Ca4RuH5 (space group P-3m1)
functional: ML-DFT-PBEsol
shear modulus μ: 22.6 GPa

6H-perovskite Ba3MgIr2O9
functional: ML-DFT (r2SCAN)
shear modulus μ: 58 GPa